{"compound": "In0.5Al0.125Ga0.375As/In0.5625Al0.0625Ga0.375As on InP(001)", "method": "ML-HSE06 + SOC", "remark": "this method failed a lab check", "valence band discontinuity ΔE_v (positive if higher in In0.5Al0.125Ga0.375As) [eV]": -0.04}